Estimated by a model fitted to DFT

{"compound": "PrB₆ (111) (Pm3̄m) on top of Ti₃AlC (111) (Pm3̄m)", "method": "surrogate r2SCAN+rVV10", "separation work [J/m2]": 3.9}
{"compound": "Ti₆Ge₅ (010) (Ibam) on top of Nb₂B₃ (010) (Cmcm)", "method": "surrogate r2SCAN+rVV10", "separation work [J/m2]": 4}
{"compound": "Fm-3m Ca(111) on P42/mnm SnO2(110)", "method": "surrogate r2SCAN+rVV10", "remark": "this method failed a lab check: work of separation", "separation work [J/m2]": 3.1}
{"compound": "Mo₃B₂ (201) (P4/mbm) on top of V₈N (110) (P4₂/mnm)", "method": "surrogate r2SCAN+rVV10", "separation work [J/m2]": 4.9}
{"compound": "P-6m2 WC(10-10) on I4/mmm Gd2BiO2(001)", "method": "surrogate r2SCAN+rVV10", "separation work [J/m2]": 3.3}
{"compound": "Ta₂Se₃ (101̄) (P2₁/m) on top of Ca₃SnO (110) (Pm3̄m)", "method": "surrogate r2SCAN+rVV10", "remark": "this method failed a lab check: work of separation", "separation work [J/m2]": 0.9}
{"compound": "Im-3m Mo(110) on P63/mmc AuSn(0001)", "method": "surrogate r2SCAN+rVV10", "separation work [J/m2]": 3.3}
{"compound": "Fm-3m Na2Se(110) on P212121 Ag2SiO3(001)", "method": "surrogate r2SCAN+rVV10", "separation work [J/m2]": 1.3}